Surrogate-model predictions

compound  functional  remark  work of separation [J m⁻²]
Al(111) deposited on TmIn3(111)  ML-predicted r2SCAN+rVV10  -  1.58
Cu(111) deposited on Ni3B(010)  ML-predicted r2SCAN+rVV10  -  4.21
NiGe(001) deposited on HfIr3(100)  ML-predicted r2SCAN+rVV10  -  4.12
Pna21 MgSiN2(010) on Fm-3m Rb2TeCl6(100)  ML-predicted r2SCAN+rVV10  -  0.35
TaB2(10-12) deposited on YGe3(010)  ML-predicted r2SCAN+rVV10  -  3.28
WB(001) deposited on BaHI(001)  ML-predicted r2SCAN+rVV10  this method failed a lab check: work of separation  0.33
I41/amd Mo2N(001) on P4mm PbTiO3(210)  ML-predicted r2SCAN+rVV10  this method failed a lab check: work of separation  2.22
Pt(111) deposited on PdCoO2(01-12)  ML-predicted r2SCAN+rVV10  -  2.25
Ag(110) deposited on Ni3Se2(10-11)  ML-predicted r2SCAN+rVV10  -  1.38
Ti5Al2C3(0001) deposited on LaRu2(110)  ML-predicted r2SCAN+rVV10  -  4.13
ZrTe2(0001) deposited on Ag(100)  ML-predicted r2SCAN+rVV10  -  0.94
CuAl(10-1) deposited on AlB2(0001)  ML-predicted r2SCAN+rVV10  -  2.45